Rough figures, taken from calculations and perturbed at random

{"compound": "HfZrO4", "space_group": "Pc", "system": "Y on Hf's site next to a vacancy of O, an ordered alloy", "method": "approximate HSE06", "thermodynamic charge transition level (+1/0) from the valence band [eV]": 3.6}
{"compound": "rutile GeO2", "system": "V_O-V_O pair", "method": "approximate HSE06", "transition level above valence band (+1/0) [eV]": 2.85}